Si covered by amorphous Be0.5Ho0.5O0.76N0.33 | ML-r²SCAN with hybrid band edges (remark: a learned potential made the glass; this method failed a lab check; 4f levels left out) | ΔEc (insulator relative to the semiconductor): 1.57 eV